Machine-learning estimates, not calculations

Q: What does ML-predicted r2SCAN+rVV10 give for the HoRh(110)/WS₂(0001) interface (remark: this method failed a lab check: work of separation)?
A: The work of separation is 1.21 J/m².

Q: What does ML-predicted r2SCAN+rVV10 give for the Fe₃Al₂Si₄(001)/TcP₃(100) interface (remark: this method failed a lab check: work of separation)?
A: The work of separation is 2.91 J/m².

Q: What does ML-predicted r2SCAN+rVV10 give for the Te(101̄0)/Li₃TaO₄(001) interface?
A: The work of separation is 0.29 J/m².

Task: estimate the ML-predicted r2SCAN+rVV10 result for P-6m2 NbN(10-10) on Pm-3m TiIr3(110).
Answer: work of separation 3.06 J/m²

Q: What does ML-predicted r2SCAN+rVV10 give for the YbSi₂(112̄0)/NiAl(110) interface?
A: The work of separation is 2.17 J/m².

Task: estimate the ML-predicted r2SCAN+rVV10 result for the Nb₂GaC(101̄0)/NiSi(001) interface.
Answer: work of separation 2.48 J/m²

Task: estimate the ML-predicted r2SCAN+rVV10 result for Mg(0001) on Mo-ended SrMoO3(001) (cubic perovskite structure) (remark: this method has passed no lab check, and failed one on pairs that react).
Answer: work of separation 1.52 J/m²

Q: What does ML-predicted r2SCAN+rVV10 give for the Sb₂Te₂Se(0001)/BiOF(001) interface?
A: The work of separation is 0.29 J/m².